Estimated by a model fitted to DFT

Formula & System & Method & Migration barrier [eV] \\
\hline
3C-carborundum & interstitial iron diffusion, triply positive & ML-DFT (r2SCAN) & 3.02 \\
tetragonal zirconium oxide & interstitial gold diffusion, singly positive & ML-hybrid DFT (HSE06) & 1.5 \\
θ-aluminium oxide & vacancy-mediated cadmium diffusion on the aluminum sublattice, net charge -4 & surrogate hybrid DFT (HSE06) & 2.44 \\